Estimated by a model fitted to DFT

1. tetragonal MnAl (001)/tetragonal Ga2AsP (100) [zincblende (110)] interface: estimated r²SCAN+rVV10 (remark: this method failed a lab check: work of separation) ideal work of separation (W_sep) 2.36 J m⁻²
2. P63/mmc Ru(0001) on P63/mmc Sr(0001): estimated r²SCAN+rVV10 ideal work of separation (W_sep) 2.49 J m⁻²
3. hexagonal TiSe (10-10)/hexagonal Cr2AlC (0001) interface: estimated r²SCAN+rVV10 ideal work of separation (W_sep) 3.1 J m⁻²
4. tetragonal NbRu (111)/cubic MgSe (100) interface: estimated r²SCAN+rVV10 (remark: this method failed a lab check: work of separation) ideal work of separation (W_sep) 1.9 J m⁻²
5. orthorhombic Nb5B6 (010)/monoclinic LaVO4 (010) interface: estimated r²SCAN+rVV10 (remark: this method failed a lab check: work of separation) ideal work of separation (W_sep) 2.24 J m⁻²
6. cubic ThTe (110)/cubic VIr3 (100) interface: estimated r²SCAN+rVV10 ideal work of separation (W_sep) 3.7 J m⁻²
7. Pm-3m Sr3SnO(100) on C2/m TaSb2(10-1): estimated r²SCAN+rVV10 ideal work of separation (W_sep) 1.48 J m⁻²
8. tetragonal NbGa3 (101)/tetragonal MnF2 (101) interface: estimated r²SCAN+rVV10 (remark: this method failed a lab check: work of separation) ideal work of separation (W_sep) 1.08 J m⁻²